Surrogate-model predictions

formula; method; remark; work of separation [J/m²]
RhSi(111) (P213)/Tl2PtCl6(111) (Fm-3m) junction; ML-estimated r2SCAN+rVV10; this method failed a lab check: work of separation; 1.24
NbN(100) (Fm-3m)/Mo3Al2C(100) (P4132) junction; ML-estimated r2SCAN+rVV10; -; 3.68
LiGa(110) (Fd-3m)/KErTe2(10-14) (R-3m) junction; ML-estimated r2SCAN+rVV10; this method failed a lab check: work of separation; 0.71
MnSb(10-10) (P63/mmc)/Ru(0001) (P63/mmc) junction; ML-estimated r2SCAN+rVV10; -; 2.91